Machine-learning estimates, not calculations

We ran estimated r²SCAN+rVV10 on Pm-3m TbMg(111)/Pm-3m LaZn(110) and found that its work of interfacial separation is 1.88 J m-2.

We ran estimated r²SCAN+rVV10 on I4/mmm TiAl3(112)/F-43m CuBr(110) (remark: this method failed a lab check: work of separation) and found that its work of interfacial separation is 1.25 J m-2.

When Pm-3n Nb3Au(110) on I41/amd WB(001) is calculated with estimated r²SCAN+rVV10, the work of interfacial separation is 4.81 J m-2.

When Fm-3m TbTe(100) on Pm-3m Sr3BiN(110) is calculated with estimated r²SCAN+rVV10 (remark: this method failed a lab check: work of separation), the work of interfacial separation is 0.57 J m-2.

When Fm-3m Au(110) on P63/mmc Zr2InN(0001) is calculated with estimated r²SCAN+rVV10, the work of interfacial separation is 3.84 J m-2.

When Fm-3m HoS(100)/P4/nmm BiOBr(001) is calculated with estimated r²SCAN+rVV10 (remark: this method failed a lab check: work of separation), the work of interfacial separation is 0.94 J m-2.

We ran estimated r²SCAN+rVV10 on Pnnm PtGe2(010)/Pm-3m PaIr3(111) and found that its work of interfacial separation is 3.02 J m-2.

We ran estimated r²SCAN+rVV10 on Pm-3m ZrRu(100)/Pnma TiSi(210) and found that its work of interfacial separation is 4.11 J m-2.

When Fm-3m Pb(100) on P63/mmc Ti2InN(0001) is calculated with estimated r²SCAN+rVV10, the work of interfacial separation is 2.54 J m-2.

We ran estimated r²SCAN+rVV10 on 4H SiC(11-20)/I41/a CaWO4(001) and found that its work of interfacial separation is 2.22 J m-2.

We ran estimated r²SCAN+rVV10 on P63/mmc Zr(10-11)/I-42m Cu2CdSiTe4(001) (remark: this method failed a lab check: work of separation) and found that its work of interfacial separation is 2.35 J m-2.

When P63/mmc YSF(10-10)/I-42d ZnGeAs2(110) is calculated with estimated r²SCAN+rVV10, the work of interfacial separation is 0.68 J m-2.